Within ML-r²SCAN, InMn<sub>5</sub>N<sub>3</sub>Ni<sub>2</sub> (space group Amm2, No. 38) is found to have a modulus of rigidity of 75 GPa.